Learned estimates of DFT results for materials that may not exist:

With ML-r2SCAN, we obtain for Pr2NbSbO8 (space group I-4m2) (remark: without LO-TO splitting) an ω_max(Γ) of 846 cm-1.
Calculations on Sr10Sc3Bi4BO22 (space group R-3c) with ML-r2SCAN (remark: without LO-TO splitting) yield an ω_max(Γ) of 969 cm-1.
With ML-r2SCAN, we obtain for CaMnFe2Ge3 (space group Pbam) (remark: without LO-TO splitting) an ω_max(Γ) of 297 cm-1.
With ML-r²SCANh, we obtain for Ba2CaNbBiO8 (space group Pnma) (remark: without LO-TO splitting) an ω_max(Γ) of 787 cm-1.